InxAl1−xAs (x = 0.25)/cadmium sulfide interface, strained to InP (001); ML-HSE06 with spin–orbit coupling (remark: this method failed a lab check); valence band lineup (In0.25Al0.75As measured from CdS) 1.14 eV
In0.3125Al0.6875Sb/AlAs on GaAs(001); ML-HSE06 with spin–orbit coupling (remark: this method failed a lab check); valence band lineup (In0.3125Al0.6875Sb measured from AlAs) 1.55 eV